Estimated by a model fitted to DFT

trititanium aluminide (0001) [P63/mmc] on top of zirconium disulfide (0001) [P-3m1] by estimated r²SCAN+rVV10 (remark: this method failed a lab check: work of separation) => work of interfacial separation 2.14 J/m²
sodium yttrium sulfide (0001) [R-3m] on top of beryllium oxide (10-10) [P63mc] by estimated r²SCAN+rVV10 => work of interfacial separation 0.39 J/m²
tantalum (110) [Im-3m] on top of bismuth ruthenate (111) [Fd-3m] by estimated r²SCAN+rVV10 => work of interfacial separation 4.93 J/m²
dysprosium dihydride (111) [Fm-3m] on top of cesium azide (112) [I4/mcm] by estimated r²SCAN+rVV10 (remark: this method failed a lab check: work of separation) => work of interfacial separation 0.56 J/m²
Ti2GaC (0001) [P63/mmc] on top of YbIn (100) [Pm-3m] by estimated r²SCAN+rVV10 => work of interfacial separation 3.37 J/m²
Sn(100) on B-ended TiB2(0001) (aluminium diboride structure) by estimated r²SCAN+rVV10 (remark: this method has passed no lab check, and failed one on pairs that react) => work of separation (WoS) 2.24 J/m²
nickel(II) sulfide (11-20) [R3m] on top of AuSn (10-11) [P63/mmc] by estimated r²SCAN+rVV10 => work of interfacial separation 1.1 J/m²
bismuth (01-12) [R-3m] on top of dysprosium dihydride (110) [Fm-3m] by estimated r²SCAN+rVV10 => work of interfacial separation 1.04 J/m²
P213 RhSi(110) on F-43m ThNiSn(110) by estimated r²SCAN+rVV10 (remark: this method failed a lab check: work of separation) => work of interfacial separation 3.08 J/m²
silver (111) [Fm-3m] on top of disilicon dinitride oxide (100) [Cmc21] by estimated r²SCAN+rVV10 (remark: this method failed a lab check: work of separation) => work of interfacial separation 1.74 J/m²
Mn3Ga (001) [I4/mmm] on top of strontium tungstate (001) [I41/a] by estimated r²SCAN+rVV10 (remark: this method failed a lab check: work of separation) => work of interfacial separation 1.16 J/m²
Pm-3m LaPb3(100) on P42/mnm SnO2(100) by estimated r²SCAN+rVV10 (remark: this method failed a lab check: work of separation) => work of interfacial separation 1.89 J/m²